Estimates from a network trained on simulations for real and hypothetical materials (not calculations)

We ran ML-HSE06 hybrid DFT on SiCH2Cl3 in P21/c, monoclinic and found that its electronic permittivity is 2.5.
We ran ML-r²SCAN+rVV10 with HSE06 band edges on NaTaO3(010) covered by Rh(111) and found that its electron barrier is 0.7 eV.
We ran ML-r2SCAN meta-GGA on amorphous Ti76Nb18La6 oxide (remark: a learned potential made the glass) and found that its static dielectric constant is 31.
When an iridium monovacancy in IrO(OH) in Pmn21, orthorhombic is calculated with ML-r²SCAN+rVV10 with HSE06 band edges (remark: further charges may be stable), the transition level above valence band (0/-1) is 1.1 eV.
We ran ML-r2SCAN meta-GGA on amorphous zirconium-magnesium-germanium-silicon (64 at.% Zr, 5 at.% Mg, 22 at.% Ge and 9 at.% Si) (remark: a learned potential made the glass; the modulus is about 15% above a fully relaxed glass's) and found that its Young's modulus is 112 GPa.
When aluminum containing dissolved tantalum at 450 kelvin is calculated with ML-r2SCAN meta-GGA, the free energy of segregation to grain boundaries is -0.3 eV.
When VIr on AlAs(001) is calculated with ML-r²SCAN with HSE06 band edges (remark: this method failed a lab check), the electron barrier is 0.9 eV.
We ran ML-r2SCAN meta-GGA on Li8Sb2Te in Immm, orthorhombic and found that its mean electron effective mass is 0.4 m_e.
When a neutral germanium monovacancy in GeAsS3 in P-31m, trigonal (Ge-rich conditions) is calculated with ML-r²SCAN+rVV10, the formation energy is 1.2 eV.
When Ni3Ge on O-terminated diamond(111) is calculated with ML-r²SCAN with HSE06 band edges (remark: this method failed a lab check), the electron barrier is 3.9 eV.
We ran ML-r²SCAN+rVV10 with HSE06 band edges on SiC(110) [F-43m] deposited on hexagonal GaS(0001) and found that its valence offset (film less substrate) is -0.3 eV.
We ran ML-r²SCAN+rVV10 on TiSi2(010) [Cmcm] on rhombohedral Al2O3(0001), coincidence cell 2 (remark: this method failed a lab check) and found that its work of separation is 1.7 J/m².
When amorphous cobalt-iron-boron-carbon (52 at.% Co, 26 at.% Fe, 16 at.% B and 6 at.% C) is calculated with ML-r2SCAN meta-GGA (remark: a learned potential made the glass), the density is 8.0 g/cm³.
We ran ML-r2SCAN meta-GGA on Na14Li2SeS7O32 in P1, triclinic and found that its mean electron effective mass is 2.3 m_e.
We ran ML-r2SCAN meta-GGA on Sr2Fe8Hg10GePt2 in R3m, rhombohedral and found that its formation energy is -0.1 eV/atom.
We ran ML-r2SCAN meta-GGA on PaNi3Ge3 in I4/mmm and found that its shear modulus is 58 GPa.
When K4La3YS8 in R-3m, rhombohedral is calculated with ML-r²SCAN+rVV10, the bulk modulus is 44 GPa.
When amorphous Si15Al12.6Mg11.8O60.6 is calculated with an ML model of a learned potential, the density is 2.6 g/cm³.
When K2Rb4Li3Ti2AlBi6 in Cc, monoclinic is calculated with ML-r²SCAN+rVV10, the bulk modulus is 18 GPa.
When Cr3Si on ZnS(001) is calculated with ML-r2SCAN meta-GGA, the interface energy is 2.0 J/m².
When a tetragonal Ta2Ni(101) contact to monoclinic Y2SiO5(11-1) is calculated with ML-r²SCAN+rVV10 with HSE06 band edges (remark: this method failed a lab check), the electron barrier is 1.7 eV.
When I4/mcm CuAl2(110) on Fm-3m CaS(100) is calculated with ML-r²SCAN+rVV10 with HSE06 band edges (remark: this method failed a lab check), the electron barrier is 0.9 eV.
We ran ML-r²SCAN+U and HSE06 on lithium strontium orthosilicate in R3m, rhombohedral and found that its static dielectric constant is 9.
When Y2SnTe4 in R-3m, rhombohedral is calculated with ML-r2SCAN meta-GGA, the shear modulus is 12 GPa.